Approximate values from a learned model for materials that may not exist

Calculations on In0.25Al0.4375Ga0.3125As0.5P0.5/AlAs, (110) orientation, at the in-plane lattice constant of GaAs with ML-HSE06 + SOC (remark: this method failed a lab check) yield a conduction band step from In0.25Al0.4375Ga0.3125As0.5P0.5 to AlAs of -0.2 eV.

With ML-HSE06 + SOC, we obtain for InAsP (93.75% P)/HgZnSe (50% Hg), (001) orientation, at the in-plane lattice constant of InP (remark: this method failed a lab check) a conduction band step from InAs0.0625P0.9375 to Hg0.5Zn0.5Se of -0.6 eV.

With ML-HSE06 + SOC, we obtain for InAlN (31.25% In)/AlGaN (50% Al), (10−10) orientation, at the in-plane lattice constant of Mg0.3125Zn0.6875O (remark: this method failed a lab check) a conduction band step from In0.3125Al0.6875N to Al0.5Ga0.5N of 0.6 eV.

With ML-HSE06 + SOC, we obtain for HgZnS (56.25% Hg)/GaAs, (001) orientation, at the in-plane lattice constant of GaAs (remark: this method failed a lab check) a conduction band step from Hg0.5625Zn0.4375S to GaAs of 0.8 eV.

Calculations on Hg0.3125Zn0.4375Mg0.25S/InP, (001) orientation, at the in-plane lattice constant of GaAs with ML-HSE06 + SOC (remark: this method failed a lab check) yield a conduction band step from Hg0.3125Zn0.4375Mg0.25S to InP of 0.2 eV.

Calculations on InAlN (6.25% In)/ZnO, (0001) orientation, at the in-plane lattice constant of GaN with ML-HSE06 + SOC (remark: this method failed a lab check) yield a conduction band step from In0.0625Al0.9375N to ZnO of -1.4 eV.

Calculations on InAlN (25% In)/AlN, (0001) orientation, at the in-plane lattice constant of AlN with ML-HSE06 + SOC (remark: this method failed a lab check) yield a conduction band step from In0.25Al0.75N to AlN of 1.5 eV.

With ML-HSE06 + SOC, we obtain for CdSe0.875Te0.125/In0.1875Al0.0625Ga0.75As0.5Sb0.5 on MgSe0.3125Te0.6875(001) (remark: this method failed a lab check) a conduction band step from CdSe0.875Te0.125 to In0.1875Al0.0625Ga0.75As0.5Sb0.5 of 0.1 eV.